an ML model of a dielectric-dependent hybrid + spin-orbit coupling gives LaInO3/YLuO3 on SrSn0.75Ti0.25O3(001) (remark: this method failed a lab check) a valence band offset ΔE$_{v}$ (positive if lower in the second layer) of -0.24 eV. an ML model of a dielectric-dependent hybrid + spin-orbit coupling predicts that AgTa0.75Sb0.25O3/PbTi0.25Ge0.75O3 on SrTiO3(001) (remark: this method failed a lab check) has a valence band offset ΔE$_{v}$ (positive if lower in the second layer) of -0.50 eV.